| formula | symmetry | functional | remark | ω_max(Γ) [cm-1] |
|---|---|---|---|---|
| Rb2ZrSe3 | C2/m | ML-DFT (r2SCAN) | without LO-TO splitting | 227 |
| triclinic Nd4GeMo2O14 | P1 | ML-DFT (r2SCAN) | without LO-TO splitting | 932 |
| Y3MnO6 | Cmc21 | ML-r2SCAN+U | without LO-TO splitting | 647 |
| MgS2O7 | P-1 | ML-hybrid DFT (HSE06) | without LO-TO splitting | 1393 |
| Pd2Ge3 | P-4c2 | ML-DFT (r2SCAN) | without LO-TO splitting | 230 |
| triclinic BiSbS | P-1 | ML-r2SCAN+rVV10 | without LO-TO splitting | 275 |
| rhombohedral Sr3CoO4 | R-3 | ML-r2SCAN+U | without LO-TO splitting | 543 |
| orthorhombic Mg2HgSe3 | Cmc21 | ML-r2SCAN+rVV10 | without LO-TO splitting | 298 |